Estimates for ideal, clean interfaces

Formula	Method	Remark	Work of separation [J/m²]
tetragonal TiAl (001)/cubic MgTe2 (100) interface	ML-r²SCAN+rVV10	this method failed a lab check: work of separation	2.7
Fd-3m Mg2GeO4(110) on Pm-3m CsCl(110)	ML-r²SCAN+rVV10	-	1.08
face-centered cubic Pb (111)/cubic Rb2TeCl6 (100) interface	ML-r²SCAN+rVV10	this method failed a lab check: work of separation	0.19
Fm-3m NbN(100) on P63/mmc Ti3SiC2(0001)	ML-r²SCAN+rVV10	-	3.58